Estimated by a model fitted to DFT

Cmcm NbB(111) on Cmc21 Si2N2O(010) by surrogate r2SCAN+rVV10 (remark: this method failed a lab check: work of separation) → interfacial work of separation 2.71 J/m2